Estimated by a model fitted to DFT

Formula  Symmetry  Case  Functional  Result
cubic ZnS  -  (V(Zn) + Mn(Zn)) complex  estimated HSE06 hybrid DFT  association energy ((Mn(Zn)-V(Zn))^{•} formed from Mn(Zn)^{•} + V(Zn)^{×}, isolated defects minus complex) 0.33 eV
Si  -  (Ni(Si) + B(Si)) complex  ML-HSE06 hybrid DFT  association energy (Fermi level at the valence band maximum, isolated defects minus complex) 0.71 eV
rutile TiO2  P42/mnm  (C(i) + Ag(Ti)) complex  ML-HSE06 hybrid DFT  association energy ((Ag(Ti)-C(i))′′ formed from Ag(Ti)′′′ + C(i)^{•}, isolated defects minus complex) 0.7 eV
4H-SiC  P63mc  (Ru(Si) + Cl(C)) complex  estimated HSE06 hybrid DFT  association energy ((Cl(C)-Ru(Si))^{••} formed from Cl(C)^{••} + Ru(Si)^{×}, isolated defects minus complex) 1.99 eV
β-Si3N4  -  vanadium at an interstitial site next to Te substituting for N  ML-predicted HSE06 hybrid DFT  association energy ((Te(N)-vanadium(i))^{••} formed from Te(N)^{•} + vanadium(i)^{•}, isolated defects minus complex) -0.2 eV
GaAs  -  (Ta(Ga) + Re(Ga)) complex  ML-predicted HSE06 hybrid DFT  association energy ((Re(Ga)-Ta(Ga))′ formed from Re(Ga)′ + Ta(Ga)^{×}, isolated defects minus complex) 0.32 eV
GaN  -  (H(i) + Be(i)) complex  surrogate HSE06 hybrid DFT  association energy (Fermi level at the valence band maximum, isolated defects minus complex) -0.73 eV
ZnTe  -  (Li(i) + Ga(Te)) complex  ML-estimated HSE06 hybrid DFT  association energy ((Ga(Te)-Li(i))^{•} formed from Ga(Te)^{×} + Li(i)^{•}, isolated defects minus complex) 0.3 eV
α-Al2O3  R-3c  (Zr(Al) + Y(Al)) complex  ML-predicted HSE06 hybrid DFT  association energy (neutral defects, isolated defects minus complex) 0.36 eV
bixbyite In2O3  Ia-3  (Si(In) + Mo(In)) complex  surrogate HSE06 hybrid DFT  association energy (neutral defects, isolated defects minus complex) -0.07 eV
beta-Ga2O3  C2/m  (W(Ga) + Ge(Ga)) complex  ML-estimated HSE06 hybrid DFT  association energy (Fermi level at the host's own trapped hole's level, isolated defects minus complex) -1 eV
zinc blende SiGe  F-43m  (I(Si) + Bi(Si)) complex, ordered arrangement of the alloy atoms  ML-HSE06 hybrid DFT  association energy (neutral defects, isolated defects minus complex) 0.46 eV
HfO2  Pca21  (N(i) + Cd(Hf)) complex  estimated HSE06 hybrid DFT  association energy ((Cd(Hf)-N(i))^{•••} formed from Cd(Hf)^{×} + N(i)^{•••}, isolated defects minus complex) 2.2 eV
alpha-quartz GeO2  -  (Zr(Ge) + Li(Ge)) complex  ML-predicted HSE06 hybrid DFT  association energy (neutral defects, isolated defects minus complex) 1.27 eV
ZrHfO4  Pc  (O(i) + B(Hf)) complex, ordered arrangement of the alloy atoms  estimated HSE06 hybrid DFT  association energy ((B(Hf)-O(i))′′′′′ formed from B(Hf)′′′ + O(i)′′, isolated defects minus complex) 0.11 eV
hexagonal BN  -  (C(i) + Na(B)) complex  ML-HSE06 hybrid DFT  association energy (Fermi level at the valence band maximum, isolated defects minus complex) 3.08 eV
diamond-cubic Ge  Fd-3m  N on Ge's site next to interstitial C  surrogate HSE06 hybrid DFT  association energy ((N(Ge)-C(i))′ formed from N(Ge)′ + C(i)^{×}, isolated defects minus complex) 2.57 eV
GaSb  -  vanadium at an interstitial site next to Cu at an interstitial site  surrogate HSE06 hybrid DFT  association energy ((Cu(i)-vanadium(i))^{••} formed from Cu(i)^{•} + vanadium(i)^{•}, isolated defects minus complex) 0.03 eV
2H-WS2  P63/mmc  (Ga(S) + C(S)) complex  estimated HSE06 hybrid DFT  association energy (Fermi level in the middle of the gap, isolated defects minus complex) 1.03 eV
low quartz (SiO2)  -  (Si(O) + B(Si)) complex  estimated HSE06 hybrid DFT  association energy ((B(Si)-Si(O))^{×} formed from B(Si)′ + Si(O)^{•}, isolated defects minus complex) 3.21 eV
InP  -  (Ge(In) + Be(In)) complex  ML-predicted HSE06 hybrid DFT  association energy ((Be(In)-Ge(In))^{×} formed from Be(In)′ + Ge(In)^{•}, isolated defects minus complex) 0.23 eV
CuAu-I ordered InGaAs2  P-4m2  Mo on In's site next to interstitial Cu, an ordered alloy  estimated HSE06 hybrid DFT  association energy (Fermi level at the valence band maximum, isolated defects minus complex) -0.13 eV
MgO  -  (Cl(O) + B(Mg)) complex  ML-estimated HSE06 hybrid DFT  association energy ((B(Mg)-Cl(O))′′ formed from B(Mg)′′ + Cl(O)^{•} + e⁻, isolated defects minus complex) 2.44 eV
2H-MoS2  P63/mmc  (B(Mo) + Al(Mo)) complex  ML-predicted HSE06 hybrid DFT  association energy ((Al(Mo)-B(Mo))′′ formed from Al(Mo)′ + B(Mo)′, isolated defects minus complex) 0.39 eV